Surrogate-model predictions

## NbN(100) (Fm-3m)/Ti2AlC(0001) (P63/mmc) interface
ML-predicted r2SCAN+rVV10 results
work of separation: 3.87 J/m²

## NiAl(110) (Pm-3m)/K2SiF6(110) (Fm-3m) interface
ML-predicted r2SCAN+rVV10 results
remark: this method failed a lab check: work of separation
work of separation: 0.35 J/m²

## R-3m CdCl2(0001) on Cmcm CaSO4(001)
ML-predicted r2SCAN+rVV10 results
work of separation: 0.2 J/m²

## PbS(100) (Fm-3m)/AgLaOS(102) (P4/nmm) interface
ML-predicted r2SCAN+rVV10 results
work of separation: 0.98 J/m²

## Pd4Se(110) (P-421c)/K2Se(110) (Fm-3m) interface
ML-predicted r2SCAN+rVV10 results
remark: this method failed a lab check: work of separation
work of separation: 1.3 J/m²

## AgScO2(01-12) (R-3m)/BeO(11-20) (P63mc) interface
ML-predicted r2SCAN+rVV10 results
work of separation: 1.72 J/m²

## P-3m1 Ag2F(10-10) on Fm-3m ThGe(100)
ML-predicted r2SCAN+rVV10 results
work of separation: 2.23 J/m²

## Cmc21 MoP2(111) on F-43m ZnTe(111)B
ML-predicted r2SCAN+rVV10 results
remark: this method failed a lab check: work of separation
work of separation: 0.77 J/m²

## LaAlO3(11-20) (R-3c)/SrS(100) (Fm-3m) interface
ML-predicted r2SCAN+rVV10 results
work of separation: 0.62 J/m²

## Pm-3m ZrRh3(110) on Pnma YScO3(100)
ML-predicted r2SCAN+rVV10 results
remark: this method failed a lab check: work of separation
work of separation: 2.17 J/m²

## Co(0001) on NiGe(210) (MnP structure)
ML-predicted r2SCAN+rVV10 results
remark: this method has passed no lab check, and failed one on pairs that react
work of separation: 2.85 J/m²

## RbErS2(0001) (R-3m)/CaI2(0001) (P-3m1) interface
ML-predicted r2SCAN+rVV10 results
work of separation: 0.16 J/m²

## P-31m Ta2N(10-10) on Fm-3m SrO(100)
ML-predicted r2SCAN+rVV10 results
remark: this method failed a lab check: work of separation
work of separation: 2.79 J/m²

## FeSn(10-10) (P6/mmm)/Pt(100) (Fm-3m) interface
ML-predicted r2SCAN+rVV10 results
work of separation: 3.58 J/m²

## SrTa2O6(101) (Pnma)/LiF(100) (Fm-3m) interface
ML-predicted r2SCAN+rVV10 results
work of separation: 0.64 J/m²

## Cu15Si4(110) (I-43d)/Ru(0001) (P63/mmc) interface
ML-predicted r2SCAN+rVV10 results
work of separation: 4 J/m²